Predictions of a model fitted to DFT for known or invented materials

## amorphous SiO₂/HfO₂ stack with an oxide layer whose cations are 75% thorium and 25% vanadium
ML-r2SCAN meta-GGA results
remark: a learned potential made the glass; this method failed a lab check; the HfO2 is largely crystalline
threshold shift: -0.324 V

## amorphous SiO₂/HfO₂ stack with an oxide layer whose cations are 75% thorium and 25% magnesium
ML-r2SCAN meta-GGA results
remark: a learned potential made the glass; this method failed a lab check; the HfO2 is largely crystalline
threshold shift: -0.387 V

## a-SiO₂/radium oxide/a-HfO₂ heterostructure
ML-r2SCAN meta-GGA results
remark: a learned potential made the glass; this method failed a lab check; the HfO2 is largely crystalline
threshold shift: -1.120 V

## amorphous SiO2/HfO2 with an oxide layer of 50% Nd and 50% Mo
ML-r2SCAN meta-GGA results
remark: a learned potential made the glass; this method failed a lab check; the HfO2 is largely crystalline
threshold shift: -0.377 V

## amorphous SiO₂/HfO₂ stack with an oxide layer whose cations are 50% lanthanum and 50% tungsten
ML-r2SCAN meta-GGA results
remark: a learned potential made the glass; this method failed a lab check; the HfO2 is largely crystalline
threshold shift: -0.418 V

## amorphous SiO₂/HfO₂ stack with an oxide layer whose cations are 75% aluminum and 25% barium
ML-r2SCAN meta-GGA results
remark: a learned potential made the glass; this method failed a lab check; the HfO2 is largely crystalline
threshold shift: -0.402 V

## amorphous SiO₂/HfO₂ stack with an oxide layer whose cations are 75% rubidium and 25% cerium
ML-r2SCAN meta-GGA results
remark: a learned potential made the glass; this method failed a lab check; the HfO2 is largely crystalline
threshold shift: -1.559 V

## amorphous SiO₂/HfO₂ stack with an oxide layer whose cations are 75% barium and 25% uranium
ML-r2SCAN meta-GGA results
remark: a learned potential made the glass; this method failed a lab check; the HfO2 is largely crystalline
threshold shift: -0.906 V

## amorphous SiO₂/HfO₂ stack with an oxide layer whose cations are 75% indium and 25% strontium
ML-r2SCAN meta-GGA results
remark: a learned potential made the glass; this method failed a lab check; the HfO2 is largely crystalline
threshold shift: -0.513 V

## amorphous SiO₂/HfO₂ stack with an oxide layer whose cations are 50% ytterbium and 50% vanadium
ML-r2SCAN meta-GGA results
remark: a learned potential made the glass; this method failed a lab check; the HfO2 is largely crystalline
threshold shift: -0.122 V

## amorphous SiO2/HfO2 with an oxide layer of 50% Eu and 50% Dy
ML-r2SCAN meta-GGA results
remark: a learned potential made the glass; this method failed a lab check; the HfO2 is largely crystalline
threshold shift: -0.417 V

## amorphous SiO₂/HfO₂ stack with an oxide layer whose cations are 75% indium and 25% cerium
ML-r2SCAN meta-GGA results
remark: a learned potential made the glass; this method failed a lab check; the HfO2 is largely crystalline
threshold shift: -0.244 V

## amorphous SiO₂/HfO₂ stack with an oxide layer whose cations are 75% samarium and 25% sodium
ML-r2SCAN meta-GGA results
remark: a learned potential made the glass; this method failed a lab check; the HfO2 is largely crystalline
threshold shift: -0.873 V

## amorphous SiO₂/HfO₂ stack with an oxide layer whose cations are 75% tin and 25% phosphorus
ML-r2SCAN meta-GGA results
remark: a learned potential made the glass; this method failed a lab check; the HfO2 is largely crystalline
threshold shift: -0.159 V

## a-SiO₂/a-HfO₂ (Ho oxide layer, 10.9×10¹⁴ cations cm⁻²)
ML-r2SCAN meta-GGA results
remark: a learned potential made the glass; this method failed a lab check; the HfO2 is largely crystalline
threshold shift: -0.340 V

## amorphous SiO2/HfO2 with an oxide layer of 75% Yb and 25% Ge
ML-r2SCAN meta-GGA results
remark: a learned potential made the glass; this method failed a lab check; the HfO2 is largely crystalline
threshold shift: -0.212 V